A fitted model's guesses for possibly hypothetical materials

(10-10)-oriented Mn5Si3-type Ti5Si3 surface
functional: ML-r²SCAN
work function: 4.50 eV